monoclinic Cd15 Mg12 N4 Sb4 Zn5 (space group Cm, #8); ML-r²SCAN; formation energy from the elements: -0.27 eV/atom
junction between In0.1875Ga0.8125As0.6875Sb0.3125 and ZnSe0.8125Te0.1875 on a (001) InP substrate; ML-HSE06+SOC (remark: this method failed a lab check); valence band offset Ev(In0.1875Ga0.8125As0.6875Sb0.3125) − Ev(ZnSe0.8125Te0.1875): 0.85 eV
orthorhombic RbTaN2 (rubidium tantalum nitride) (space group Pna21, #33), temperature: 300; ML-r²SCAN; isotropic average of the lattice thermal conductivity tensor at 300 K without isotopic disorder (phonon Boltzmann equation, r2SCAN meta-GGA): 1.50 W/m·K
B2 SmTl; ML-r²SCAN; plasma energy: 3.90 eV
Sc2NiSn2 (space group C2/m); ML-r²SCAN; plasma energy: 2.67 eV
orthorhombic Sc-Pd-In compound ScPdIn (space group Pnma, #62), (In_Pd + Pd_In) defect complex, charge: 0; ML-r²SCAN; site-exchange energy for two neighboring atoms: 1.07 eV
orthorhombic AlGa3N4 (aluminum gallium nitride) (space group P212121, #19); ML-r²SCAN; isotropic average of the lattice thermal conductivity tensor at 300 K without isotopic disorder (phonon Boltzmann equation, r2SCAN meta-GGA): 128 W/m·K
LaYRu (space group P21/c); ML-r²SCAN; bulk modulus: 52 GPa
monoclinic K2Cu2ThO4 (potassium copper thorium oxide) (space group C2/m, #12); ML-r²SCAN; εs: 9.4
hexagonal Zr2AlB6 (zirconium aluminum boride) (space group P6/mmm, #191), (10-11) face; ML-r²SCAN; vacuum work function: 4.08 eV
(301)-oriented tetragonal Cr1 O10 S1 Ti2 surface (space group P4/mbm, #127); ML-r2SCAN+U; ionisation energy: 8.13 eV
monoclinic H12 Mo1 O4 Se2 (space group P21/c, #14); ML-r2SCAN+rVV10; estimated bandgap energy: 1.55 eV
tetragonal MgGa2PbAs4 (magnesium gallium lead arsenide) (space group I-42m, #121), point defect C_As; ML-HSE (remark: further charges may be stable); E(0/−1) - E_VBM: 0.02 eV
Sc16Ge15VO56 (space group R-3m); ML-GW (G₀W₀@r2SCAN); estimated bandgap energy: 2.81 eV
orthorhombic Ti-W-Rh-Cu compound Ti3W2RhCu3 (space group Cmcm, #63); ML-r2SCAN, from the Fermi surface; direction-averaged plasma frequency: 3.33 eV
tetragonal Au3 Ca6 Ga4 N5 Pt3 (space group P4/mmm, #123); ML-r²SCAN; estimated bandgap energy: 0.00 eV
Rb2TlF3 (space group C2/m); ML-r²SCAN; elastic shear modulus: 10.2 GPa
junction between PbZrO3 and BaTiO3 on a (001) PbSnO3 substrate; an ML model of a dielectric-dependent hybrid+SOC (remark: this method failed a lab check); valence band offset Ev(PbZrO3) − Ev(BaTiO3): 0.54 eV
rhombohedral As4 Ba1 Cs1 Ir4 Pd1 Te1 (space group R3m, #160), (Cs_Ba + Ba_Cs) defect complex, charge: 0; ML-r²SCAN; site-exchange energy for two neighboring atoms: 0.66 eV
1L h-BN in contact with TiN (110); ML-r2SCAN+rVV10; unrelaxed work of adhesion: 0.73 J m-2
P (space group R-3m), dilute Ge solute; ML-r2SCAN+rVV10; solution energy relative to the elemental solute: 0.46 eV
BaGd4O7 (space group Cmcm), (130) surface; ML-r²SCAN; ionisation energy: 4.21 eV
KPtSi (space group P63/mmc); ML-GGA-PBEsol; formation energy from the elements: -0.41 eV/atom
monoclinic Rb3NaGa4O8 (rubidium sodium gallium oxide) (space group P21, #4); ML-HSE; estimated bandgap energy: 4.65 eV
(0001)-oriented trigonal Ir-Pt-In compound Ir5Pt6In4 surface (space group P3m1, #156); ML-RPBE; RPBE adsorption energy of C: 3.34 eV
Y4Al2O (space group I4/mmm); ML-r2SCAN+rVV10; formation energy from the elements: -1.14 eV/atom
(20-1)-oriented monoclinic Cr1 F1 Ga1 O4 surface (space group C2/m, #12), from the bulk band edges; ML-r²SCAN; ionisation energy: 9.37 eV
orthorhombic S2 Sr3 Te1 (space group Immm, #71), point defect N_S; ML-HSE (remark: further charges may be stable); E(+1/0) - E_VBM: 0.43 eV
YTi3Fe6Si2 (space group P3m1); ML-r²SCAN; elastic shear modulus: 92 GPa
monoclinic Al1 P3 Si1 Zn1 (space group Cm, #8), point defect P_i; ML-HSE (remark: further charges may be stable); E(+1/0) - E_VBM: 0.95 eV
orthorhombic CsAgCu2Br4 (cesium silver copper bromide) (space group I222, #23); ML-r2SCAN+rVV10; formation energy from the elements: -0.78 eV/atom
amorphous Al41Ta38Sr21 oxide; an ML model of a learned potential; density ρ: 5.40 g/cm^3